* Nb2Co3Sn2 (R3m): ML-r2SCAN meta-GGA predicted band-gap energy 0.00 eV
* Al2GeO5 (No. 141): ML-PBEsol+U high-frequency relative permittivity 3.25
* Ca2WO5 (No. 63), (001)-oriented surface, from the bulk band edges: ML-HSE06 hybrid DFT ionisation energy 6.34 eV
* Cd2Sn2AsP3 (C2), As vacancy: ML-HSE06 hybrid DFT (remark: further charges may be stable) E(0/-) - E_VBM 0.71 eV
* HfSiO4 covered by InTa, with 7 O/nm² at the interface: ML-r2SCAN meta-GGA (remark: a learned potential made the glass; this method failed a lab check) effective metal work function 4.69 eV
* TiHfP (Pnma): ML-r2SCAN meta-GGA intraband plasma frequency 2.90 eV
* ordered Mg0.5Zn0.5O (No. 26), N_O defect: ML-r²SCAN with HSE06 band edges (remark: further charges may be stable) E(0/-) - E_VBM 2.46 eV
* NiAsS (P213), (100) surface: ML-r2SCAN meta-GGA workfunction 4.99 eV